However they are worded, all statements below give machine-learned estimates of the named method's results, not calculations or measurements. Some random noise has been added.

We report the ML-predicted HSE06 pair binding strength (energy by which the neutral pair lies below its separate neutral constituents) for the nearest-neighbour configuration of vanadium at a site normally held by Zn and H on the Te sublattice in ZnTe (F-43m) as about 1.0 eV.
Next is the first-neighbour pair formed by substitutional P on the Ge site and the Nb_Ge substitutional defect in SiGe (F-43m), where ML-predicted HSE06 puts the association energy (energy released on pairing, with all species neutral) at about 0.2 eV.
The ML-predicted r2SCAN+rVV10 data give the impurity-modified work of separation for the Be(0001)/aluminium diboride-type YB2(10-11) stack with H at 7.6 atoms per nm² between the layers (remark: this method has passed no lab check, and failed one on pairs that react) as 0.9 J/m².
We report the ML-predicted r2SCAN segregation energy (dopant energy at the best interface site minus that inside the semiconductor) for substitutional C on the Ge site located at the Ge(001)/NiGe (MnP type) boundary (remark: an idealized interface) as -0.7 eV.
System: SrTiO3 with a vacancy on the Sr sublattice sitting right next to the Mo-on-Ti substitution; functional: ML-predicted HSE06; neutral binding energy (referenced to the two isolated neutral defects, positive if pairing is favoured): 1.2 eV.
In this work, the work of separation (relaxed, with the impurity staying on whichever surface gives the lower energy) for CuPd(110) deposited over 1.3e15 atoms/cm² of H on rutile-type RuO2(100) (remark: this method has passed no lab check, and failed one on pairs that react) at the ML-predicted r2SCAN+rVV10 level is about 1.5 J/m2.
For the total vacancy-dopant binding energy for a complex of one vacancy and two In and one N on adjoining lattice sites in Ge (remark: all defects neutral), the ML-predicted HSE06 value is 3.8 eV.
Using ML-predicted r2SCAN, we find that the interface segregation energy (referenced to the dopant inside the semiconductor, negative if the best interface site attracts it) for a single Pd interstitial at an interface site in the Ta2Si/SiGe(001) stack (remark: an idealized interface) is -1.66 eV.
In the case of Sn at a site normally held by Ge sitting between the PdCu film and the Ge(001) surface (remark: an idealized interface), the segregation energy per atom (most stable interface position minus a position inside the semiconductor) from ML-predicted r2SCAN is -0.3 eV.
ML-predicted r2SCAN | Ag(001) on HfSi(111) (FeB structure) with Zr at 10.4 atoms per nm² trapped beneath the film (remark: not checked against measurements) | relaxed separation work | about 2.42 J/m2
Density functional theory with ML-predicted r2SCAN+rVV10 puts the relaxed separation work (lower of the values for leaving the impurity on the film or on the substrate) for the interface between Ru(0001) and O-ended PdCoO2(0001) (delafossite structure) containing F at an areal density of 12.5 nm^-2 (remark: this method has passed no lab check, and failed one on pairs that react) at 0.5 J/m2.
